Machine-learning estimates, not calculations

| Compound | Method | Remark | Work of separation [J/m²] |
|---|---|---|---|
| L12 VRh$_{3}$(110)/fcc Pd(110) | surrogate r2SCAN+rVV10 | - | 5.5 |
| monoclinic CuAl(001)/δ-Ni$_{2}$Si(001) | surrogate r2SCAN+rVV10 | - | 3.29 |
| α-Ta(100)/zircon-type HfSiO$_{4}$(110) | surrogate r2SCAN+rVV10 | this method failed a lab check: work of separation | 1.69 |
| TaN(10$\bar{1}$1) (P$\bar{6}$m2)/cubic LaPd$_{3}$(111) | surrogate r2SCAN+rVV10 | - | 3.15 |
| rhombohedral AgInO$_{2}$(01$\bar{1}$2)/cubic GaP(110) | surrogate r2SCAN+rVV10 | - | 0.96 |
| orthorhombic V$_{2}$C(010)/tetragonal TiSb$_{2}$(110) | surrogate r2SCAN+rVV10 | - | 2.96 |
| ferroelectric orthorhombic HfO$_{2}$(110)/monoclinic HfS$_{3}$(001) | surrogate r2SCAN+rVV10 | - | 0.67 |
| cubic Li$_{2}$Se(110)/orthorhombic RuSb$_{2}$(010) | surrogate r2SCAN+rVV10 | - | 0.68 |
| perovskite KMgH$_{3}$(110)/orthorhombic LaGaO$_{3}$(100) | surrogate r2SCAN+rVV10 | - | 2.23 |
| Sr(001)/LaScO$_{3}$(001) (orthorhombic perovskite type) stack | surrogate r2SCAN+rVV10 | this method failed a lab check: a work of adhesion's change between two substrates | 0.8 |
| fcc Au(111)/orthorhombic K$_{2}$S$_{3}$(100) | surrogate r2SCAN+rVV10 | this method failed a lab check: work of separation | 0.68 |
| trigonal Ag$_{2}$BaS$_{2}$(10$\bar{1}$1)/triclinic HfZrO$_{4}$(101) [baddeleyite (-101)] | surrogate r2SCAN+rVV10 | - | 0.88 |